| crystal | symmetry | theory | result |
|---|---|---|---|
| BaLi2GeSe4 | I-42m | ML-DFT-r2SCAN | high-frequency dielectric constant ε_∞ (r2SCAN) 5.24 |
| NiSrGe2Te2O12 | P2 | ML-DFT-r2SCAN | high-frequency dielectric constant ε_∞ (r2SCAN) 3.67 |
| boric oxide | Cmc2_1 | ML-r²SCANh | optical dielectric constant 2.82 |
| ScCaSr2P3 | P4/mmm | ML-DFT-HSE06 | optical dielectric constant 7.39 |